# Surrogate-model predictions for materials that may not exist (not calculations)

Calculations on La$_{2}$CrTaN$_{5}$ [P2$_{1}$, #4] with ML-r2SCAN meta-GGA yield a mean atomic volume of 14.0 Å^3/atom.
With ML-r2SCAN+U, we obtain for Pu3Nb12O22F10 [C2/c] a product of resistivity and electron mean free path along the least favourable axis of 423 ×10⁻¹⁶ Ω m².
Calculations on KMgMnF$_{6}$ [Cccm, #66] (300 K) with ML-r2SCAN+U yield a median v$_{g}$ (heat carriers) of 2.43 km/s.
Calculations on Li2MgSi2NiO8 [Pmmn] (at 300 K) with ML-r2SCAN meta-GGA yield a median v$_{g}$ (heat carriers) of 4.24 km/s.
With ML-r2SCAN+rVV10, we obtain for GeAs$_{2}$S$_{6}$ [P$\bar{1}$, #2] (300 K) a median v$_{g}$ (heat carriers) of 2.08 km/s.
With ML-r2SCAN meta-GGA, we obtain for LaCu$_{2}$Ga$_{5}$ [Immm, #71] an avg. Im ε$_{inter}$ for λ from 800 to 2500 nm of 47.5.
Calculations on Cd(0001) on CaWO$_{4}$(112) (scheelite structure) with ML-r2SCAN+rVV10 (remark: this method failed a lab check) yield an equilibrium contact angle of 98 deg.
With ML-r2SCAN meta-GGA, we obtain for Ba6As2SN3 [R-3m] a sound velocity v$_{T}$ (shear mode) of 1.89 km/s.
Calculations on Pd$_{2}$Ir$_{3}$Zn [P4/mmm, #123] with ML-r2SCAN meta-GGA yield a sound velocity v$_{T}$ (shear mode) of 2.46 km/s.
With ML-r2SCAN meta-GGA, we obtain for Al$_{3}$Si$_{2}$ [R$\bar{3}$c, #167] a CIE L* of 83.2.
Calculations on LuPSe3S [P-1] with ML-r2SCAN+rVV10 yield an elastic stiffness C12 of 14 GPa.
With ML-r2SCAN+rVV10, we obtain for RbNdTe4 [P4/nbm] a vibrational energy at 0 K of 17.0 meV/atom.